Machine-learning estimates for possibly hypothetical materials (not simulated directly).

## MgW$_2$MoN$_6$ [Cmcm], Mo_W–W_Mo double antisite, charge: 0
ML-r2SCAN meta-GGA results
E$_f$ (close antisite pair): -0.16 eV

## IrGa$_2$ [Fddd], Ir_Ga–Ga_Ir double antisite, charge: 0
ML-r2SCAN meta-GGA results
E$_f$ (close antisite pair): 1.96 eV

## Mg$_{15}$Zn$_4$SiSb$_6$As$_8$ [C2/m], Si_Zn–Zn_Si double antisite, charge: 0
ML-r2SCAN meta-GGA results
E$_f$ (close antisite pair): 1.08 eV

## SrGe$_2$O$_5$ [Pnma], Sr_Ge–Ge_Sr double antisite, charge: 0
ML-r2SCAN meta-GGA results
E$_f$ (close antisite pair): 5.34 eV

## Y$_3$O$_2$Cl$_3$ [I4/mmm], O_Cl–Cl_O double antisite, charge: 0
ML-r²SCAN+rVV10 results
E$_f$ (close antisite pair): 2.45 eV

## FrLiLa$_2$O$_4$ [Cmcm], Li_Fr–Fr_Li double antisite, charge: 0
ML-r2SCAN meta-GGA results
E$_f$ (close antisite pair): 2.08 eV

## Li2FeCrO4 [Imma], Cr and Fe on each other's sites, charge: 0
ML-r²SCAN+U results
E$_f$ (close antisite pair): 0.15 eV

## MgHg3S4 [I-42m], Mg and Hg on each other's sites, charge: 0
ML-r2SCAN meta-GGA results
E$_f$ (close antisite pair): -0.03 eV

## SrNb2Ge2 [P4/mbm], Sr and Nb on each other's sites, charge: 0
ML-r2SCAN meta-GGA results
E$_f$ (close antisite pair): 2.88 eV

## Ga$_3$Mo$_2$S$_7$ [P$\bar{6}$], Ga_S–S_Ga double antisite, charge: 0
ML-r2SCAN meta-GGA results
E$_f$ (close antisite pair): 4.68 eV

## AuCu$_2$ [P6$_3$/mmc], Cu_Au–Au_Cu double antisite, charge: 0
ML-r2SCAN meta-GGA results
E$_f$ (close antisite pair): 0.20 eV

## Ti$_4$P$_3$ [Cmcm], P_Ti–Ti_P double antisite, charge: 0
ML-r2SCAN meta-GGA results
E$_f$ (close antisite pair): 5.27 eV

## tantalum monosulfide [I4$_1$md], Ta_S–S_Ta double antisite, charge: 0
ML-r²SCAN+rVV10 results
E$_f$ (close antisite pair): 5.72 eV

## Y2Nb3Sb3N12 [P41212], Nb and Y on each other's sites, charge: 0
ML-r2SCAN meta-GGA results
E$_f$ (close antisite pair): 2.09 eV

## Mg$_3$Ta$_2$O$_8$ [Cmce], Ta_Mg–Mg_Ta double antisite, charge: 0
ML-r2SCAN meta-GGA results
E$_f$ (close antisite pair): 2.88 eV

## Nb2PSe2 [P21/m], Nb and P on each other's sites, charge: 0
ML-r2SCAN meta-GGA results
E$_f$ (close antisite pair): 4.83 eV

## Ti3Al6Fe4As5O28 [F222], Al and Ti on each other's sites, charge: 0
ML-r2SCAN meta-GGA results
E$_f$ (close antisite pair): -0.02 eV

## Hf$_5$Sn$_6$Bi$_4$ [P2/m], Sn_Hf–Hf_Sn double antisite, charge: 0
ML-r2SCAN meta-GGA results
E$_f$ (close antisite pair): 1.86 eV

## Sm7ScO12 [C2/c], Sc and Sm on each other's sites, charge: 0
ML-r2SCAN meta-GGA results
E$_f$ (close antisite pair): 0.16 eV

## CaAs2F8 [C2/m], Ca and As on each other's sites, charge: 0
ML-r²SCAN+rVV10 results
E$_f$ (close antisite pair): 1.35 eV

## Al2Mo3O12 [Pbcn], Mo and Al on each other's sites, charge: 0
ML-r2SCAN meta-GGA results
E$_f$ (close antisite pair): 4.05 eV

## V$_4$SiN$_2$ [Cmcm], single Si ↔ V site swap, charge: 0
ML-r2SCAN meta-GGA results
E$_f$ (close antisite pair): 3.39 eV

## YNi$_5$P$_3$ [Cmcm], P_Ni–Ni_P double antisite, charge: 0
ML-r2SCAN meta-GGA results
E$_f$ (close antisite pair): 2.89 eV

## SrRh$_2$Ge$_2$ [I4/mmm], Ge_Rh–Rh_Ge double antisite, charge: 0
ML-r2SCAN meta-GGA results
E$_f$ (close antisite pair): 3.68 eV